Estimated by a model fitted to DFT

wurtzite AlN [P63mc], Si on N's site next to Zr on Al's site by ML-estimated HSE06 → pairing energy for Si_{N}^+2 + Zr_{Al}^+1 -> (Si_{N}–Zr_{Al})^+3 (positive means attraction) -0.39 eV
β-Si3N4 [P63/m], Al on Si's site next to Na on Si's site by ML-estimated HSE06 → pairing energy for Al_{Si}^-1 + Na_{Si}^-2 -> (Al_{Si}–Na_{Si})^-3 (positive means attraction) -0.77 eV
m-HfO2, C_{O}–Co_{i} pair by ML-predicted HSE06 → pairing energy for Fermi level in the middle of the gap (positive means attraction) 1.64 eV
wurtzite GaN [P63mc], Fe on Ga's site next to interstitial Cl by ML-estimated HSE06 → pairing energy for Fe_{Ga}^0 + Cl_{i}^0 -> (Fe_{Ga}–Cl_{i})^0 (positive means attraction) 1.02 eV
4H-SiC, B_{Si}–N_{i} pair by ML-estimated HSE06 → pairing energy for B_{Si}^-1 + N_{i}^+1 -> (B_{Si}–N_{i})^0 (positive means attraction) 2.27 eV
diamond cubic Si [Fd-3m], As on Si's site next to Ge on Si's site by surrogate HSE06 → pairing energy for As_{Si}^+1 + Ge_{Si}^0 -> (As_{Si}–Ge_{Si})^+1 (positive means attraction) -0.01 eV
hexagonal La2O3 [P-3m1, trigonal], H_{i}–Li_{i} pair by ML-estimated HSE06 → pairing energy for Fermi level in the middle of the gap (positive means attraction) 0.05 eV
cuprite Cu2O, Sn_{Cu}–Ni_{i} pair by ML-HSE06 → pairing energy for neutral pair from neutral constituents (positive means attraction) 0.36 eV
α-quartz SiO2, Ag_{Si}–N_{O} pair by estimated HSE06 → pairing energy for Ag_{Si}^0 + N_{O}^+1 -> (Ag_{Si}–N_{O})^+1 (positive means attraction) 3.97 eV
rutile GeO2, Ag_{Ge}–N_{O} pair by estimated HSE06 → pairing energy for Fermi level at the conduction band minimum (positive means attraction) -1.41 eV
monoclinic Ga2O3, Fe_{Ga}–Fe_{Ga} pair by surrogate HSE06 → pairing energy for Fe_{Ga}^0 + Fe_{Ga}^0 -> (Fe_{Ga}–Fe_{Ga})^0 (positive means attraction) 0.1 eV
theta-Al2O3, Hf_{Al}–C_{i} pair by surrogate HSE06 → pairing energy for Hf_{Al}^+1 + C_{i}^+1 -> (Hf_{Al}–C_{i})^+2 (positive means attraction) -0.42 eV
bixbyite In2O3, Be_{In}–N_{i} pair by ML-estimated HSE06 → pairing energy for Be_{In}^-1 + N_{i}^+1 -> (Be_{In}–N_{i})^0 (positive means attraction) 1.64 eV
cubic Sc2O3, Ba_{Sc}–Mg_{Sc} pair by ML-HSE06 → pairing energy for Ba_{Sc}^-1 + Mg_{Sc}^-1 -> (Ba_{Sc}–Mg_{Sc})^-2 (positive means attraction) 0.06 eV
2H-WSe2 [P63/mmc], interstitial Cr next to interstitial F by estimated HSE06 → pairing energy for Cr_{i}^+1 + F_{i}^-1 -> (Cr_{i}–F_{i})^0 (positive means attraction) 0.52 eV
hafnon (HfSiO4), Re_{Si}–Ti_{Hf} pair by estimated HSE06 → pairing energy for Fermi level at the valence band maximum (positive means attraction) -0.01 eV
rutile TiO2 [P42/mnm, tetragonal], Al_{Ti}–Br_{O} pair by ML-estimated HSE06 → pairing energy for Fermi level at the host's own trapped hole's level (positive means attraction) 0.59 eV
cubic diamond (C), Hf_{C}–C_{i} pair by ML-estimated HSE06 → pairing energy for Fermi level at the conduction band minimum (positive means attraction) 3.81 eV
zinc-blende InP [F-43m, cubic], Si_{In}–F_{i} pair by surrogate HSE06 → pairing energy for Si_{In}^+1 + F_{i}^-1 -> (Si_{In}–F_{i})^0 (positive means attraction) 0.5 eV
zinc-blende GaAs [F-43m, cubic], F_{As}–Zn_{Ga} pair by estimated HSE06 → pairing energy for F_{As}^0 + Zn_{Ga}^-1 -> (F_{As}–Zn_{Ga})^-1 (positive means attraction) 0.5 eV
diamond-cubic Ge [Fd-3m], interstitial C next to interstitial F by estimated HSE06 → pairing energy for C_{i}^0 + F_{i}^-1 -> (C_{i}–F_{i})^-1 (positive means attraction) 0.97 eV
monoclinic ZrO2 [P21/c, monoclinic], W_{Zr}–Ni_{i} pair by ML-predicted HSE06 → pairing energy for W_{Zr}^+2 + Ni_{i}^+2 -> (W_{Zr}–Ni_{i})^+4 (positive means attraction) -0.53 eV
2H-MoS2, B_{Mo}–V_{Mo} pair by surrogate HSE06 → pairing energy for B_{Mo}^-2 + V_{Mo}^-1 -> (B_{Mo}–V_{Mo})^-3 (positive means attraction) 0.65 eV
zinc-blende SiGe [F-43m], C on Ge's site next to Zn on Si's site, an ordered alloy by estimated HSE06 → pairing energy for C_{Ge}^0 + Zn_{Si}^-1 -> (C_{Ge}–Zn_{Si})^-1 (positive means attraction) 0.51 eV